Machine-learning estimates, not calculations

Fd-3m YPt2(100) on Fd-3m HfW2(100) by estimated r2SCAN+rVV10 -> work of separation 5.25 J/m²
Fm-3m La(111) on Pm-3m VIr3(100) by estimated r2SCAN+rVV10 -> work of separation 4.17 J/m²
CdSe(0001)B [P63mc]/CaI2(0001) [P-3m1] stack by estimated r2SCAN+rVV10 -> work of separation 0.26 J/m²
CoSi2(111) [Fm-3m]/Bi(0001) [R-3m] stack by estimated r2SCAN+rVV10 -> work of separation 0.83 J/m²
HfB2(11-20) [P6/mmm]/SrO2(001) [I4/mmm] stack by estimated r2SCAN+rVV10 (remark: this method failed a lab check: work of separation) -> work of separation 5.24 J/m²
Pnma Pt2Ge3(100) on P63/mmc MoTe2(0001) by estimated r2SCAN+rVV10 (remark: this method failed a lab check: work of separation) -> work of separation 1.01 J/m²
P63/mmc Os(0001) on Pnma Ni2Ge(100) by estimated r2SCAN+rVV10 -> work of separation 3.73 J/m²
RbDyO2(10-14) [R-3m]/ZrO2(110) [Fm-3m] stack by estimated r2SCAN+rVV10 -> work of separation 1.77 J/m²